Values estimated by a neural network for possibly hypothetical materials (not first-principles results):

Q: What does ML-r2SCAN+U give for Pb3YCoO6 in R-3c (remark: without LO-TO splitting)?
A: The highest zone-center phonon is 578 cm⁻¹.

Task: estimate the ML-r²SCAN result for a-Ca₃₆Zr₃₀Pd₂₀Ti₁₄ (at.%) (remark: a learned potential made the glass; the modulus is about 15% above a fully relaxed glass's).
Answer: Young's modulus 36.7 GPa

Q: What does ML-r²SCAN give for Ag₃As₂O₇ in P2₁/c (remark: without LO-TO splitting)?
A: The highest zone-center phonon is 860 cm⁻¹.

Q: What does ML-HSE06+SOC give for the interface of InP with In₀.₁₂₅Ga₀.₈₇₅As₀.₆₂₅Sb₀.₃₇₅ grown on GaSb(001) (remark: this method failed a lab check)?
A: The hole barrier from the first layer into the second is -0.67 eV.

Q: What does ML-r²SCAN give for Ge2Si3As in R-3m?
A: The mean linear thermal expansion at 300 K is 5.4 ppm/K.

Q: What does ML-r2SCAN+rVV10 give for Th13O14Te12 in P-3m1?
A: The formation energy is -3.02 eV per atom.

Q: What does ML-r2SCAN+rVV10 with HSE06 band edges give for a film of Te₃SeO₈(001) on ε-GaSe(0001)?
A: The valence offset (film less substrate) is -1.42 eV.

Q: What does ML-HSE06 give for non-crystalline (SiO₂)₀.₇₀₇(MgO)₀.₁₈₈(La₂O₃)₀.₀₇₇(Al₂O₃)₀.₀₂₈ (remark: a learned potential made the glass)?
A: The estimated gap with tail states is 5.66 eV.